Task: estimate the ML-r2SCAN+rVV10 result for As1 S5 Y6 (C2/m).
Answer: unscreened plasma energy of free electrons 5.35 eV

Q: What does ML-r²SCAN give for Cu4 Ni4 Rh1 (I4/mmm)?
A: The unscreened plasma energy of free electrons is 5.09 eV.